Output of a DFT surrogate for real and hypothetical materials (not first-principles results).

[ML-r2SCAN+rVV10] a-Al0.74Zr0.26O0.65N0.65 (remark: a learned potential made the glass): material density = 3.90 g/cc
[ML-r2SCAN+rVV10] a-Sn69Te26Ge5 (remark: a learned potential made the glass): material density = 5.92 g/cc
[ML-r2SCAN+rVV10] amorphous Fe62Ti38 oxide (remark: a learned potential made the glass): material density = 4.62 g/cc
[ML-r2SCAN+rVV10] a-Se33Si28Te26Ge13 (remark: a learned potential made the glass): material density = 4.01 g/cc
[ML-r2SCAN+rVV10] a-W0.66Al0.34O1.07N0.95 (remark: a learned potential made the glass): material density = 7.03 g/cc
[ML-DFT (r2SCAN)] amorphous Ni65Si35 (remark: a learned potential made the glass): material density = 7.21 g/cc
[ML-r2SCAN+rVV10] a-ZrO2-La2O3-Al2O3 (molar ratio 93:3.7:3.2) (remark: a learned potential made the glass): material density = 5.47 g/cc
[ML-r2SCAN+rVV10] amorphous Sb68B32 oxynitride with 32% N (remark: a learned potential made the glass): material density = 5.09 g/cc
[ML-r2SCAN+rVV10] a-Ti0.38Al0.35La0.27O1.29N0.26 (remark: a learned potential made the glass): material density = 4.54 g/cc
[ML-DFT (r2SCAN)] Fe69B24Ta4W3 metallic glass (remark: a learned potential made the glass): material density = 8.45 g/cc
[ML-r2SCAN+rVV10] amorphous As44P36O20 oxide (remark: a learned potential made the glass): material density = 3.49 g/cc
[ML-r2SCAN+rVV10] a-Si0.79P0.21O0.56N1.03 (remark: a learned potential made the glass): material density = 2.90 g/cc
[ML-r2SCAN+rVV10] amorphous ZnO/In2O3-doped SnO2 (4.1 mol% ZnO and 3.6 mol% In2O3) (remark: a learned potential made the glass): material density = 6.58 g/cc
[ML-r2SCAN+rVV10] a-Ta2O5-SrO-MgO (molar ratio 37:42.5:20.5) (remark: a learned potential made the glass): material density = 6.52 g/cc
[ML-r2SCAN+rVV10] amorphous Fe74P26 oxide (remark: a learned potential made the glass): material density = 4.11 g/cc
[ML-r2SCAN+rVV10] a-Si0.76Mg0.16Ta0.08O0.7N0.79 (remark: a learned potential made the glass): material density = 3.48 g/cc
[ML-r2SCAN+rVV10] a-Te41Ge20Se20Si19 (remark: a learned potential made the glass): material density = 4.47 g/cc
[ML-r2SCAN+rVV10] a-Se58Sb23S15Ge4 (remark: a learned potential made the glass): material density = 4.59 g/cc
[ML-r2SCAN+rVV10] amorphous In66Zn26Ga8 oxide (remark: a learned potential made the glass): material density = 6.52 g/cc
[ML-r2SCAN+rVV10] amorphous Al45B34Co21 oxide (remark: a learned potential made the glass): material density = 3.14 g/cc
[ML-r2SCAN+rVV10] a-Hf0.61Sr0.22Sc0.17O0.65N0.7 (remark: a learned potential made the glass): material density = 7.60 g/cc
[ML-r2SCAN+rVV10] amorphous Zn49Ga41In10 oxide (remark: a learned potential made the glass): material density = 5.53 g/cc
[ML-r2SCAN+rVV10] a-Ga2O3-ZnO-In2O3-ZrO2 (molar ratio 23.7:44.6:20.1:11.5) (remark: a learned potential made the glass): material density = 5.84 g/cc
[ML-r2SCAN+rVV10] a-ZnO-SnO2-In2O3 (37.6 mol% SnO2 and 10.5 mol% In2O3, balance ZnO) (remark: a learned potential made the glass): material density = 6.33 g/cc